According to ML-r²SCAN+U shifted to the HSE06 gap, Sr3Ba2O4Cl2 (space group I4/mmm) has a RI at 589 nm (along c) of 1.8. At the ML-r²SCAN+U shifted to the HSE06 gap level, Cs2O12TlV6 (space group Pmc21) shows a RI at 589 nm (along c) of 2.3. At the ML-r²SCAN+U shifted to the HSE06 gap level, H3La3O8V (space group P21/m) shows a RI at 589 nm (along c) of 1.9. At the ML-r²SCAN+rVV10 shifted to the HSE06 gap level, F8MgMo (space group P-3) shows a RI at 589 nm (along c) of 1.7. According to ML-r²SCAN+rVV10 shifted to the HSE06 gap, NaSnP (space group P63mc) has a RI at 589 nm (along c) of 3.3. At the ML-r²SCAN shifted to the HSE06 gap level, F18Hg2Ir3Sr (space group Immm) shows a RI at 589 nm (along c) of 1.7. According to ML-r²SCAN+rVV10 shifted to the HSE06 gap, AgCaLaS2Se (space group Imm2) has a RI at 589 nm (along c) of 2.7. According to ML-r²SCAN+rVV10 shifted to the HSE06 gap, Cl2I2MgRb2 (space group I4/mmm) has a RI at 589 nm (along c) of 1.8.